Rough figures, taken from calculations and perturbed at random.

In the case of Rh in Ti at 800 K, the segregation energy at the deepest site from approximate r²SCAN is -1.3 eV.
The approximate r²SCAN data give the segregation energy at the deepest site for palladium in titanium at 600 K as -0.4 eV.
In the case of osmium in ruthenium at 400 K, the segregation energy at the deepest site from approximate r²SCAN is -0.09 eV.
This section concerns beryllium in iridium at 900 K, whose segregation energy at the deepest site in approximate r²SCAN is about -0.80 eV.
Method: approximate r²SCAN; property: segregation energy at the deepest site; structure: Tc in W at 400 K; value: -0.97 eV.
Applied to Re in Mo at 600 K, approximate r²SCAN gives the segregation energy at the deepest site as about -0.9 eV.
[approximate r²SCAN] The segregation energy at the deepest site for tin in aluminum at 600 K is about -1.0 eV.
The approximate r²SCAN prediction for the segregation energy at the deepest site of osmium in tungsten at 750 K is about -1.57 eV.
Evaluating the segregation energy at the deepest site for N in an hcp Co matrix (T = 700 K) with approximate r²SCAN gives about -0.38 eV.
Q: What is the approximate r²SCAN segregation energy at the deepest site for fluorine in silver at 850 K? A: about -0.98 eV.
The approximate r²SCAN value of the segregation energy at the deepest site for magnesium in ruthenium at 550 K is about -0.61 eV.
Applied to nickel in aluminum at 500 K, approximate r²SCAN gives the segregation energy at the deepest site as about -0.88 eV.
This section concerns niobium in silver at 450 K, whose segregation energy at the deepest site in approximate r²SCAN is about -0.11 eV.
For the segregation energy at the deepest site for zinc in nickel at 700 K, the approximate r²SCAN value is -0.57 eV.
Approximate r²SCAN | zinc in cobalt at 550 K | segregation energy at the deepest site | -0.53 eV
The entry for tin in rhodium at 400 K records the approximate r²SCAN segregation energy at the deepest site as about -0.88 eV.
